Properties predicted by machine learning for known or invented materials (not calculations)

ML-r²SCAN gives rhombohedral scandium ruthenium rhodium silicide (Sc4RuRh2Si) (R-3m) a density of states at the Fermi level of 0.315 per eV per atom.